To the reader: each result here is what a machine-learned model estimates the named functional would give, not a calculation or measurement. Some random noise has been added.

Within estimated r2SCAN+rVV10, the relaxed work of separation for Ga(010) on CrB-type TaB(111) with 8.0e14 atoms/cm² of O between them (remark: this method has passed no lab check, and failed one on pairs that react) comes to about 1.43 J/m².
In this work, the relaxed interfacial work of separation for rutile-type TiO2(101) covered first with 0.56 ML of N and then with CoAl(110) (remark: this method failed a lab check: a work of adhesion's change between two substrates) at the estimated r2SCAN+rVV10 level is about 1.5 J/m2.
The estimated r2SCAN+rVV10 number for the relaxed work of adhesion of the interface between Sb(0001) and fluorite-type CoSi2(111) containing F at 5.5 atoms per nm² (remark: this method has passed no lab check, and failed one on pairs that react) is about 0.44 J/m2.
The estimated r2SCAN value of the segregation energy (minimum dopant energy over interface sites minus its energy within the semiconductor) for an extra C atom between lattice sites at the boundary between Ge(111) and a film of Zr5Ge3 (remark: an idealized interface) is -6.79 eV.
Property: neutral-pair binding energy (positive when the pair is more stable than its separate neutral parts); system: Mo at an interstitial site immediately neighbouring interstitial S in Ge; estimated HSE06 value: 1.1 eV.
For Au at a site normally held by Si immediately neighbouring a single As atom replacing Si in SiGe, ordered as zinc blende (the real alloy is random), the estimated HSE06 complex binding energy (sum of the two neutral formation energies minus that of the neutral pair) is 1.0 eV.
In the estimated HSE06 description of La at a site normally held by Y immediately neighbouring one C atom in place of a host O atom in bixbyite Y2O3, the pair binding strength (energy by which the neutral pair lies below its separate neutral constituents) is 0.3 eV.
The estimated HSE06 value of the pair stabilization energy (energy saved by combining two neutral defects into a neutral complex) for a pair of adjacent defects in Ge comprising As on the Ge sublattice and Sr occupying one Ge site is 1.7 eV.
The relaxed work of separation (impurity left on the energetically preferred surface) obtained with estimated r2SCAN for Os(0001) in contact with B-type pentoxide-type Nb2O5(110) across an interface containing N at 0.42 monolayer coverage (remark: not checked against measurements) is 0.6 J/m2.
According to estimated HSE06, the defect-pair binding energy (all species neutral, positive for attraction) for a pair of adjacent defects in Ge (Fd-3m) comprising Ru at a site normally held by Ge and the Cu-on-Ge substitution equals about 0.27 eV.
Result for a single Mo interstitial at the buried interface of Eu-covered Ge(001) (remark: an idealized interface), estimated r2SCAN level, bulk-to-interface segregation energy: -3.4 eV.
If you need the impurity-modified work of separation for the Ag(111)/Nb2O5(111) (B-type pentoxide structure) interface after the addition of a sheet density of 6.9e14 O atoms per cm² (remark: not checked against measurements), estimated r2SCAN gives about 1.2 J/m².
Within estimated r2SCAN+rVV10, the relaxed separation work for Rh(111) on LaPO4(010) (monazite structure) with B at a coverage of 0.53 ML where the two meet (remark: this method failed a lab check: a work of adhesion's change between two substrates) comes to 0.74 J/m2.
When silicon containing interstitial vanadium and a single Ru atom replacing Si as nearest neighbours is treated with estimated HSE06, the neutral complex binding energy is 1.77 eV.
The work of separation (relaxed, with the impurity staying on whichever surface gives the lower energy) for Au(111) bonded to SiC(110) (zinc blende structure) with S at an areal density of 11.7 nm^-2 in between (remark: this method failed its lab check), according to estimated r2SCAN+rVV10, is 0.5 J/m2.
This section concerns a defect pair in SiGe (F-43m) with one Sn atom in place of a host Ge atom next to the Ru interstitial (remark: all defects neutral), whose binding energy in estimated HSE06 is 0.3 eV.
The value we adopt for the estimated HSE06 binding energy (cost of moving the two defects far apart, all species neutral) of bixbyite Y2O3 with substitutional Mn on the Y site sitting right next to As substituting for O is 2.1 eV.
Based on estimated HSE06, the association energy (energy released on pairing, with all species neutral) for interstitial vanadium with one Hf atom in place of a host Si atom as its nearest neighbour in SiGe, ordered as zinc blende (the real alloy is random) is estimated at 0.80 eV.
